## tetragonal C3Ta3W4 [I4/mmm, #139], C–W exchange defect, charge: 0
ML-DFT (r2SCAN) results
swap energy ΔE_swap for two nearby atoms: 10.32 eV

## tetragonal MnNi15Sb4 [P4/mmm, #123], (211)-oriented surface
ML-RPBE results
C adsorption energy (RPBE): 1.80 eV

## WSi2N4 monolayer in contact with CuZn(110)
ML-r2SCAN+rVV10 with HSE06 band edges results
remark: this method failed a lab check
Schottky barrier height for electrons: 1.49 eV

## P-3m1 Co2AlSi2(01-11) on Pnma Ba3GeO(010)
ML-r2SCAN+rVV10 results
remark: this method failed a lab check
work of separation per unit area: 1.39 J/m²

## Ag(001) on PbWO4(101) (scheelite structure)
ML-r2SCAN+rVV10 with HSE06 band edges results
Schottky barrier height for electrons: 1.78 eV

## interface between amorphous La0.9Hf0.1O1.13N0.28 and GaN
ML-r2SCAN with hybrid band edges results
remark: a learned potential made the glass; this method failed a lab check
CBO (La0.9Hf0.1O1.13N0.28 minus GaN): 1.02 eV

## tetragonal Be8ISb5 [I-4, #82]
ML-r2SCAN+rVV10 results
enthalpy of formation: 0.02 eV atom⁻¹

## monoclinic Ca(H2PO2)2·H2O [P21/c, #14]
ML-DFT (r2SCAN) results
electron effective mass: 3.1 m₀

## amorphous Si44La28Ta25Al3 oxide
an ML model of a learned potential results
density (d): 4.92 g/cc

## triclinic CuNd3O6 [P-1, #2]
ML-r2SCAN+U results
static relative permittivity: 16.7

## cubic GaN(110) on cubic Li2Te(111)
ML-r2SCAN+rVV10 with HSE06 band edges results
VBO (GaN − Li2Te): -0.88 eV

## orthorhombic Dy2Ni2Sn [Immm, #71]
ML-DFT (r2SCAN) results
enthalpy of formation: -0.61 eV atom⁻¹